Machine-learning estimates, not calculations

Task: estimate the surrogate r2SCAN+rVV10 result for the LaNi2(100)/YCuO2(10-10) interface (remark: this method failed a lab check: work of separation).
Answer: separation work 1.5 J/m²

Q: What does surrogate r2SCAN+rVV10 give for Fm-3m ScAs(100) on Pm-3m BaSnO3(100) (remark: this method failed a lab check: work of separation)?
A: The separation work is 1.46 J/m².

Task: estimate the surrogate r2SCAN+rVV10 result for Fm-3m PbTe(110) on Pnma YF3(111).
Answer: separation work 0.54 J/m²

Q: What does surrogate r2SCAN+rVV10 give for the SrSn(111)/TaN(10-10) [P-62m] interface?
A: The separation work is 2.64 J/m².

Q: What does surrogate r2SCAN+rVV10 give for the ZrW2(100)/Y3TaO7(010) interface (remark: this method failed a lab check: work of separation)?
A: The separation work is 1.91 J/m².

Task: estimate the surrogate r2SCAN+rVV10 result for the TbAs(100)/Ru2Si(010) interface.
Answer: separation work 2.4 J/m²

Task: estimate the surrogate r2SCAN+rVV10 result for I41/amd YSi2(001) on F-43m AlAs(110) (remark: this method failed a lab check: work of separation).
Answer: separation work 0.96 J/m²

Task: estimate the surrogate r2SCAN+rVV10 result for the Li3PO4(010)/Mg(0001) interface (remark: this method failed a lab check: a work of adhesion's change between two substrates).
Answer: ideal work of separation (W_sep) 0.42 J/m²

Task: estimate the surrogate r2SCAN+rVV10 result for the Ir2Si(001)/monoclinic HfO2(10-1) interface (remark: this method failed a lab check: work of separation).
Answer: separation work 1.45 J/m²

Task: estimate the surrogate r2SCAN+rVV10 result for the TiSi(001)/Co(0001) interface (remark: this method has passed no lab check, and failed one on pairs that react).
Answer: ideal work of separation (W_sep) 3.5 J/m²

Q: What does surrogate r2SCAN+rVV10 give for the Nb2GaC(0001)/KErS2(0001) interface (remark: this method failed a lab check: work of separation)?
A: The separation work is 0.49 J/m².

Q: What does surrogate r2SCAN+rVV10 give for the ZnO(11−20)/TiN(001) interface (remark: this method failed a lab check: a work of adhesion's change between two substrates)?
A: The ideal work of separation (W_sep) is 1.12 J/m².